Surrogate-model predictions

| formula | theory | remark | work of separation [J/m2] |
|---|---|---|---|
| Zr3Al3C5(0001)/Cu3Au(111) interface | surrogate r²SCAN+rVV10 | - | 2.69 |
| In(001)/LiZnN(110) interface | surrogate r²SCAN+rVV10 | this method failed a lab check: work of separation | 1.04 |